All results below come from a machine-learned surrogate that estimates what the named method would give; none is a calculation or measurement. Some random noise has been added.

Note that the ML-predicted HSE06 binding energy of the complex (energy cost of separating the pair) for neutral defects for a Mn–Mo defect pair (Mn_Al–Mo_i) in wurtzite aluminum nitride (P63mc, No. 186) is 2.6 eV.
The predicted relaxed work of adhesion for LaScO3(001) coated with Mo(110), with oxygen at a dose of 1.4e15 cm^-2 at the boundary (remark: this method failed a lab check: a work of adhesion's change between two substrates), using ML-predicted r²SCAN+rVV10, is about 1.30 J/m2.
Applied to N on Ge's site next to interstitial Al in diamond-cubic Ge (Fd-3m), ML-predicted HSE06 gives the association energy (energy released on pairing) for neutral defects as 3.4 eV.
What does ML-predicted HSE06 give for the binding energy of the complex (neutral pair from neutral constituents, positive if bound) of F on O's site next to Ga on Sn's site in alpha-SnO (P4/nmm)? 0.9 eV.
The ML-predicted r²SCAN+rVV10 prediction for the relaxed separation work of IrSi(011) coated with Ru(0001), with 5.8 atoms/nm² of sulfur at the boundary (remark: this method has passed no lab check, and failed one on pairs that react) is about 1.3 J/m2.
Result for the B_i defect sitting between the Sr5Ge3 film and the Si(110) surface (remark: an idealized interface), ML-predicted r2SCAN level, segregation energy (final minus initial energy as the dopant leaves the semiconductor interior for the best interface site): about -2.5 eV.
This section concerns the P(O)–Sb(O) complex in cubic yttrium oxide, whose complex binding energy (positive means attraction) for neutral pair from neutral constituents in ML-predicted HSE06 is 1.17 eV.
The Eb for neutral defects (positive means attraction) that ML-predicted HSE06 assigns to B(Ge)-Ta(i) in zincblende Si0.5Ge0.5 (ordered alloy phase) is about 1.5 eV.
